## CsHPO3F (P-1, No. 2)
ML-HSE06 results
ion-clamped dielectric constant: 2.18

## Ta3SeI7 (P63mc)
ML-r2SCAN+rVV10 results
bulk modulus K: 29.2 GPa